Surrogate-model predictions

With surrogate r2SCAN+rVV10, we obtain for Pm-3m PbTiO3(100) on I4/mmm Sr3Ti2O7(001) an ideal work of separation of 2.81 J m⁻².